# Properties predicted by machine learning for possibly hypothetical materials

Compound	Symmetry	Functional	Result
SH3CrNa3O7P2	#1	ML-r2SCAN+rVV10 and HSE06	high-frequency dielectric constant 2.5
AuCd2GaSe4	Pnnm	ML-r2SCAN and r2SCAN+rVV10	high-frequency dielectric constant 7.6
Ga8Te3S5	#160	ML-r²SCAN	high-frequency dielectric constant ε∞ (r2SCAN) 7.2
NaV2O5 (sodium vanadium oxide)	#2	ML-HSE06	high-frequency dielectric constant 4.2
Sr2RhO4 (strontium rhodium oxide)	#14	ML-HSE06	high-frequency dielectric constant 4.9
YNbO4 (yttrium niobium oxide)	#30	ML-r²SCAN	high-frequency dielectric constant ε∞ (r2SCAN) 4.6
Al2Ge3N4	#36	ML-r²SCAN	high-frequency dielectric constant ε∞ (r2SCAN) 6.6
K2OHCl	#11	ML-HSE06	high-frequency dielectric constant 2.2
MoO5P	#33	ML-HSE06, on the structure from r2SCAN+U	high-frequency dielectric constant 3.8
MgBeSe2 (magnesium beryllium selenide)	#33	ML-HSE06	high-frequency dielectric constant 4.9
K2Cd3Br8 (potassium cadmium bromide)	#12	ML-r2SCAN and r2SCAN+rVV10	high-frequency dielectric constant 3.1
CrSiF6	#2	ML-HSE06	high-frequency dielectric constant 2.1
Ca2Cr3Hg4O15 (calcium chromium mercury oxide)	#12	ML-HSE06	high-frequency dielectric constant 4.0
CdKBr2F	#11	ML-r2SCAN and r2SCAN+rVV10	high-frequency dielectric constant 3.0
MoZn2UNa6O11	#121	ML-r²SCAN	high-frequency dielectric constant 3.5
Cd8Zn8OTe8Se7	#1	ML-r²SCAN	high-frequency dielectric constant ε∞ (r2SCAN) 7.5
KReSn2Cl8 (potassium rhenium tin chloride)	#1	ML-HSE06	high-frequency dielectric constant 3.8
V3Co3MoO13	Imma	ML-r2SCAN+U and HSE06	high-frequency dielectric constant 5.5
Zn4TeSe3	#4	ML-HSEsol	high-frequency dielectric constant 6.4
Sr2Ag(AlO3)2	C2/m	ML-HSE06	high-frequency dielectric constant 4.0
Sc2Pt2O7 (scandium platinum oxide)	#227	ML-HSE06	high-frequency dielectric constant 6.0
Tl4TiSnO6 (thallium titanium tin oxide)	#2	ML-r2SCAN+U and HSE06	high-frequency dielectric constant 5.6
Rb2CuOsO6 (rubidium copper osmium oxide)	#139	ML-PBEsol+U	high-frequency dielectric constant 8
Ba2VReO8	I-4	ML-r²SCAN	high-frequency dielectric constant ε∞ (r2SCAN) 3.4
NbVO5 (niobium vanadium oxide)	#129	ML-r²SCAN	high-frequency dielectric constant ε∞ (r2SCAN) 4.9
Ga4HgCdSe4S4	#81	ML-r²SCAN	high-frequency dielectric constant ε∞ (r2SCAN) 6.5
AgCu3F7 (silver copper fluoride)	#12	ML-HSE06	high-frequency dielectric constant 2.6
Ga3Li3Si2Se10	#8	ML-HSE06	high-frequency dielectric constant 5.3
ScAl5B6O18	#6	ML-r²SCAN	high-frequency dielectric constant ε∞ (r2SCAN) 3.0
cubic FeKRb2F6	-	ML-HSE06	high-frequency dielectric constant 2.1
Sr2Al2HfO7 (strontium aluminum hafnium oxide)	#113	ML-r2SCANh	high-frequency dielectric constant 2.9
MgCd4Se5	R3m	ML-r²SCAN	high-frequency dielectric constant 5.9